Compound; Space group; Functional; G-modulus [GPa]
C18H16ClN2OP; P-1; ML-r2SCAN+rVV10; 4.77
ordered Ba0.5Sr0.5Sc4Ru3Sb; P4mm; ML-DFT-r2SCAN; 37.8
RaCd3V4O12; P2_12_12_1; ML-r2SCAN+U+rVV10; 40.1
FrRb2Tl2SbTe4; P6_3/mmc; ML-r2SCAN+D4; 8.5
Hf3ZrN2; Pm; ML-r2SCAN+rVV10; 114
AgV2S4; P3m1; ML-r2SCAN+rVV10; 26.6
KRb2Sc3Cd3S9; C2/m; ML-r2SCAN+rVV10; 22.3
CaPd2Si2; I4/mmm; ML-DFT-r2SCAN; 47.3
Sr4Al3Ge; Pmm2; ML-DFT-r2SCAN; 20.9
AgPb2Nb3O10; Imm2; ML-DFT-r2SCAN; 44.8
W14Os3Ir15; Pm; ML-DFT-r2SCAN; 203
Ga2NiCuO6; P21/c; ML-r2SCAN+U; 89
BaLaZn15Pd2; P6mm; ML-DFT-r2SCAN; 36.9
AuGeTe; Pmn2_1; ML-DFT-r2SCAN; 13.1
ordered TaCuGe0.5Si0.5; P4mm; ML-DFT-r2SCAN; 95
sodium antimony disulfide; C2/c; ML-r2SCAN+rVV10; 16.3
Y4AsP2Se; P2/m; ML-DFT-r2SCAN; 60
RbTlIn2Ta3WO12; P-1; ML-DFT-r2SCAN; 83
ZrTa3Se6; P6_322; ML-r2SCAN+rVV10; 63
Zn3Ti4N7; R3m; ML-DFT-r2SCAN; 107
EuCeAlO4; I4mm; ML-DFT-r2SCAN; 93
LaTi9In2N12; Imma; ML-DFT-r2SCAN; 120
Rh3AlPb2; C2/m; ML-DFT-r2SCAN; 43.2
ScNb2Te6; C2/m; ML-r2SCAN+rVV10; 20.5
Sr3Mn3Zn6Au2; I4mm; ML-DFT-r2SCAN; 23.4
Mg2HgNi3O6; R-3m; ML-r2SCAN+U; 59
ScRuRhGe; F-43m; ML-DFT-r2SCAN; 99
Ta2Be3Zn; P6_3/mmc; ML-DFT-PBEsol; 121
CdBe2Te3; Cc; ML-DFT-r2SCAN; 28.6
Co4V2O9; P-3c1; ML-r2SCAN+U; 64
TbMn4Al8; I4/mmm; ML-DFT-r2SCAN; 84
CaScCdBO5; Ia-3; ML-r2SCAN+rVV10; 62